These calculated values have been blurred a little, so none is exact

o-hafnia in #29, Sr replacing Hf paired with N replacing O by approximate HSE06 hybrid DFT (remark: the host may rearrange around N_O–Sr_Hf(+3)) → binding energy (positive if they attract) (N_O(+3) + Sr_Hf(0) → N_O–Sr_Hf(+3)) 1.72 eV